Learned estimates of DFT results for materials that may not exist (not calculations).

crystal, symmetry, case, method, E_vac − E_VBM [eV]
CsSr3MnBiSb2, P21, (10-1) surface, ML-r2SCAN, 2.4